Machine-learning estimates for real and hypothetical materials (not simulated directly):

With ML-r2SCAN+rVV10, we obtain for Ca4Sb2S (I4/mmm) an effective mass of holes of 0.5 m₀.
Calculations on F solute in Ni at 450 K with ML-r2SCAN meta-GGA yield a GB segregation free energy of -1.5 eV.
With an ML model of the study of adsorption in HSE06 (starting from r2SCAN+rVV10's structures), we obtain for the (011) surface of Co2Ir9 (Cmcm) an E_ads of CO (HSE06) of -2.3 eV.
With ML-HSE06 hybrid DFT, we obtain for Ni substituting for Zn in MgZnO2 (Pmc21) (remark: further charges may be stable) an ε(0/+) − Ev of 1.1 eV.
Calculations on melt-quenched amorphous Sn0.78Ga0.17Ge0.05O1.92 with ML-r2SCAN meta-GGA (remark: a learned potential made the glass) yield a low-frequency dielectric constant of 14.
Calculations on AlC2O4·2H2O (C2/c) with ML-r2SCAN+U+rVV10 and HSE06 yield a static εr of 4.5.
With ML-r2SCAN meta-GGA, we obtain for Be5SiLu2C (I-4m2) a modulus of rigidity of 108 GPa.
With ML-r2SCAN meta-GGA, we obtain for the (10-1) surface of Na2NiAlO4 (P2/m) a surface energy γ of 0.8 J/m2.
Calculations on an In0.125Al0.4375Ga0.4375N/Mg0.3125Cd0.25Zn0.4375O heterostructure on a (0001) Al0.1875Ga0.8125N substrate with ML-HSE06 with spin–orbit coupling (remark: this method failed a lab check) yield a CBM of Mg0.3125Cd0.25Zn0.4375O relative to In0.125Al0.4375Ga0.4375N of -0.7 eV.
With ML-r2SCAN+rVV10, we obtain for the Si-ended La2SiO5(010)–V(110) interface (remark: this method failed a lab check) an ideal work of separation of 1.7 J/m2.
Calculations on AlGa3F12(401) (C2/m) (from the bulk band edges) with ML-r2SCAN+U yield a valence band maximum below the vacuum level of 11.5 eV.
With ML-r2SCAN meta-GGA, we obtain for the (110) surface of Rb2WO2F4 (Ama2) a surface energy γ of 0.2 J/m2.
With ML-r2SCAN meta-GGA, we obtain for Ni7AsP2 (Cc) a predicted energy band gap of 0.0 eV.
Calculations on Sr4La4Al4V3SiO24 (P-1) with ML-r2SCAN+U and HSE06 yield a static εr of 31.
With ML-r2SCAN meta-GGA, we obtain for Al15RuC4N4 (Pm) a formation energy of -0.6 eV per atom.
Calculations on RhSi(110) on top of hexagonal ZnS(0001)A [4H polytype] with ML-r2SCAN+rVV10 with HSE06 band edges (remark: this method failed a lab check) yield a φBn of 1.7 eV.